Estimated by a model fitted to DFT

Compound & Theory & Remark & Result \\
\hline
hexagonal Sm(0001)/orthorhombic W$_2$C(101) interface & estimated r2SCAN+rVV10 & - & separation work 3.95 J/m² \\
R-3m HgIn(01-12) on R-3 Ba2BiSbO6(11-20) & estimated r2SCAN+rVV10 & this method failed a lab check: work of separation & separation work 0.92 J/m² \\
orthorhombic Co$_2$Si(100)/fcc Pt(111) interface & estimated r2SCAN+rVV10 & - & separation work 4.19 J/m² \\
tetragonal V$_5$Si$_3$(100)/rock-salt TbAs(100) interface & estimated r2SCAN+rVV10 & - & separation work 2.55 J/m² \\
hexagonal Zr(10$\bar{1}$1)/hcp Lu(10$\bar{1}$0) interface & estimated r2SCAN+rVV10 & - & separation work 3.07 J/m² \\
C15 HfMo$_2$(110)/orthorhombic Zr$_2$Se(100) interface & estimated r2SCAN+rVV10 & - & separation work 2.7 J/m² \\
Pm-3m YZn(110) on Fm-3m Pt(100) & estimated r2SCAN+rVV10 & - & separation work 4.95 J/m² \\
cubic GaAs(110)/orthorhombic Ge$_2$ON$_2$(110) interface & estimated r2SCAN+rVV10 & - & separation work 0.94 J/m² \\
hexagonal Ti$_2$InN(0001)/orthorhombic Y$_3$Ge$_4$(001) interface & estimated r2SCAN+rVV10 & - & separation work 3.48 J/m² \\
cubic antiperovskite Ca$_3$PN(100)/cubic RbH(100) interface & estimated r2SCAN+rVV10 & - & separation work 0.51 J/m² \\
Fm-3m K2S(110) on I-42d CuInTe2(110) & estimated r2SCAN+rVV10 & - & separation work 0.58 J/m² \\
tetragonal InBi(001)/trigonal ZrSe$_2$(0001) interface & estimated r2SCAN+rVV10 & this method failed a lab check: work of separation & separation work 0.33 J/m² \\
hexagonal Ru(10$\bar{1}$0)/rhombohedral Ni$_3$Se$_2$(10$\bar{1}$1) interface & estimated r2SCAN+rVV10 & - & separation work 2.97 J/m² \\
trigonal Ta$_2$C(0001)/cubic YIr$_2$(111) interface & estimated r2SCAN+rVV10 & - & separation work 4.6 J/m² \\
P63/mmc Ho(0001) on Cmcm NiB(111) & estimated r2SCAN+rVV10 & - & separation work 3.68 J/m² \\
tetragonal Hf$_3$Si$_2$(110)/tetragonal Nb$_5$Te$_4$(100) interface & estimated r2SCAN+rVV10 & - & separation work 2.79 J/m² \\
La(111) on top of CrB-type NbB(111) & estimated r2SCAN+rVV10 & this method has passed no lab check, and failed one on pairs that react & ideal work of separation (W$_{sep}$) 2.97 J/m² \\
Pm-3m BaSnO3(100) on R-3m Ba3V2O8(0001) & estimated r2SCAN+rVV10 & - & separation work 0.83 J/m² \\
hexagonal La(0001)/cubic TaC(100) interface & estimated r2SCAN+rVV10 & - & separation work 2.45 J/m² \\
Ni(111) on YOF(0001) (rhombohedral oxyfluoride structure) & estimated r2SCAN+rVV10 & this method failed a lab check: a work of adhesion's change between two substrates & ideal work of separation (W$_{sep}$) 0.59 J/m² \\
cubic ScAl$_3$(100)/monoclinic Al$_2$O$_3$(100) interface & estimated r2SCAN+rVV10 & this method failed a lab check: work of separation & separation work 0.71 J/m² \\
hexagonal CdSe(11$\bar{2}$0)/cubic MnS(100) interface & estimated r2SCAN+rVV10 & - & separation work 0.53 J/m² \\
Pm-3n Nb3Au(100) on I-42d CaGeN2(001) & estimated r2SCAN+rVV10 & this method failed a lab check: work of separation & separation work 3.94 J/m² \\
Pm-3m LaB6(111) on Fm-3m LaS(100) & estimated r2SCAN+rVV10 & - & separation work 1.13 J/m² \\
Fddd TiGe2(001) on Fm-3m Ni(100) & estimated r2SCAN+rVV10 & - & separation work 4.39 J/m² \\
hexagonal Zn(0001)/tetragonal AgGaSe$_2$(110) interface & estimated r2SCAN+rVV10 & this method failed a lab check: work of separation & separation work 0.59 J/m² \\
P4/mmm NbIr(110) on R-3 Pd20Te7(11-20) & estimated r2SCAN+rVV10 & - & separation work 3.72 J/m² \\
P-6m2 MoP(0001) on P42/mnm Ti2N(111) & estimated r2SCAN+rVV10 & - & separation work 4.94 J/m² \\
P63/mmc BaAgP(0001) on Pnnm RuSb2(110) & estimated r2SCAN+rVV10 & - & separation work 0.78 J/m² \\
L21 Co$_2$MnAl(111)/trigonal CaZn$_2$As$_2$(0001) interface & estimated r2SCAN+rVV10 & this method failed a lab check: work of separation & separation work 2.82 J/m² \\
cubic Li$_2$Te(111)/rhombohedral KNdTe$_2$(10$\bar{1}$1) interface & estimated r2SCAN+rVV10 & - & separation work 0.33 J/m² \\
tetragonal Mo$_3$B$_2$(110)/cubic LaNi$_2$(110) interface & estimated r2SCAN+rVV10 & - & separation work 4.01 J/m² \\